Surrogate-model predictions

{"formula": "ZnTe", "sg": "F-43m", "case": "P on Te's site next to Sn on Zn's site", "xc": "surrogate HSE06 hybrid DFT", "remark": "shallow levels aren't counted", "transition level ε(+/-) measured from the VBM [eV]": 1.3}
{"formula": "β-Ga2O3", "sg": "C2/m, #12", "case": "(C_O + N_O) complex", "xc": "ML-HSE06 hybrid DFT", "E_bind ((C_O–N_O)••••• from C_O•••• + N_O•, > 0 is attractive) [eV]": 0.79}
{"formula": "fluorite-type CoSi2", "sg": "Fm-3m, #225", "case": "Ni–vacancy pair moving on the Si sublattice", "xc": "ML-predicted r2SCAN meta-GGA", "migration barrier [eV]": 1.72}
{"formula": "HfO2", "sg": "Pca21", "case": "Sc on Hf's site next to interstitial Co", "xc": "ML-predicted HSE06 hybrid DFT", "E_bind (Fermi energy at the conduction band edge, > 0 is attractive) [eV]": -0.05}
{"formula": "wurtzite GaN", "case": "(Ca_Ga + Hf_Ga) complex", "xc": "ML-HSE06 hybrid DFT", "E_bind ((Ca_Ga–Hf_Ga)× from Ca_Ga′ + Hf_Ga•, > 0 is attractive) [eV]": 0.57}
{"formula": "4H-SiC", "sg": "P6_3mc, #186", "case": "As diffusing interstitially, doubly positive", "xc": "surrogate r2SCAN meta-GGA", "migration barrier [eV]": 2.48}
{"formula": "B1 MgO", "case": "(Fe_Mg + Li_Mg) complex", "xc": "ML-estimated HSE06 hybrid DFT", "E_bind ((Fe_Mg–Li_Mg)× from Fe_Mg• + Li_Mg′, > 0 is attractive) [eV]": 0.56}
{"formula": "cubic Sc2O3", "case": "(B_Sc + Ca_Sc) complex", "xc": "ML-predicted HSE06 hybrid DFT", "E_bind ((B_Sc–Ca_Sc)• from B_Sc• + Ca_Sc×, > 0 is attractive) [eV]": 1.07}
{"formula": "2H-WS2", "sg": "P6_3/mmc, #194", "case": "(Be_W + Mn_i) complex", "xc": "ML-HSE06 hybrid DFT", "remark": "shallow levels aren't counted", "transition level ε(0/-) measured from the VBM [eV]": 0.46}
{"formula": "HfZrO4", "sg": "Pc, #7", "case": "(Fe_Zr + Ga_Hf) complex, compositionally ordered alloy", "xc": "ML-predicted HSE06 hybrid DFT", "remark": "shallow levels aren't counted", "transition level ε(2-/3-) measured from the VBM [eV]": 3.37}
{"formula": "fluorite CaF2", "case": "(Hf_Ca + Mn_Ca) complex", "xc": "ML-predicted HSE06 hybrid DFT", "remark": "shallow levels aren't counted", "transition level ε(0/-) measured from the VBM [eV]": 8.3}
{"formula": "diamond-cubic Si", "sg": "Fd-3m, #227", "case": "H–vacancy pair moving on the Si sublattice, singly negative", "xc": "ML-HSE06 hybrid DFT", "migration barrier [eV]": 1.93}
{"formula": "alpha-quartz SiO2", "sg": "P3221", "case": "Lu on Si's site next to Sn on Si's site", "xc": "ML-estimated HSE06 hybrid DFT", "remark": "shallow levels aren't counted", "transition level ε(0/-) measured from the VBM [eV]": 2.22}
{"formula": "alpha-quartz GeO2", "case": "(W_Ge + Y_Ge) complex", "xc": "estimated HSE06 hybrid DFT", "E_bind (neutral defects, > 0 is attractive) [eV]": 2.93}
{"formula": "θ-Al2O3", "sg": "C2/m, #12", "case": "Mn diffusing interstitially, singly positive", "xc": "ML-HSE06 hybrid DFT", "migration barrier [eV]": 0.34}
{"formula": "zircon-type HfSiO4", "case": "(P_Si + Co_i) complex", "xc": "ML-HSE06 hybrid DFT", "E_bind ((P_Si–Co_i)′′′′ from P_Si′′′ + Co_i′, > 0 is attractive) [eV]": 1.64}